Ag(001) on OsB2(110) (ruthenium diboride structure)
functional: ML-r2SCAN+rVV10
remark: this method failed a lab check
work of separation: 2.43 J/m2

AgMg(110) on Ta-ended TaN(0001) (ε-TaN structure)
functional: ML-r2SCAN+rVV10
remark: this method failed a lab check
work of separation: 3.53 J/m2

niobium (110)/tantalum nitride (001) (rock salt structure)
functional: ML-r2SCAN+rVV10
remark: this method failed a lab check
work of separation: 3.50 J/m2

rhodium (111)/Hf-terminated hafnium diboride (0001) (aluminium diboride structure)
functional: ML-r2SCAN+rVV10
remark: this method failed a lab check
work of separation: 6.14 J/m2

tin (100)/lanthanum aluminate (10−14) (rhombohedral perovskite structure)
functional: ML-r2SCAN+rVV10
remark: this method failed a lab check
work of separation: 0.75 J/m2

chromium (110)/B-terminated molybdenum diboride (0001) (rhombohedral molybdenum diboride structure)
functional: ML-r2SCAN+rVV10
remark: this method failed a lab check
work of separation: 4.83 J/m2

niobium (110)/molybdenum monocarbide (10−11) (tungsten carbide structure)
functional: ML-r2SCAN+rVV10
remark: this method failed a lab check
work of separation: 4.45 J/m2

hafnium (0001)/TiAl-terminated Ti3AlN (001) (antiperovskite structure)
functional: ML-r2SCAN+rVV10
remark: this method failed a lab check
work of separation: 3.30 J/m2

titanium nitride (001)/lithium oxide (110) (antifluorite structure)
functional: ML-r2SCAN+rVV10
remark: this method failed a lab check
work of separation: 1.05 J/m2

osmium (0001)/zinc tungstate (010) (wolframite structure)
functional: ML-r2SCAN+rVV10
remark: this method failed a lab check
work of separation: 1.24 J/m2

Cu3Au (111)/TiSi-terminated pentatitanium trisilicide (0001) (Mn5Si3 structure)
functional: ML-r2SCAN+rVV10
remark: this method failed a lab check
work of separation: 2.98 J/m2

ruthenium aluminide (110)/Ga-terminated Ti2GaC (0001) (211 MAX structure)
functional: ML-r2SCAN+rVV10
remark: this method failed a lab check
work of separation: 3.78 J/m2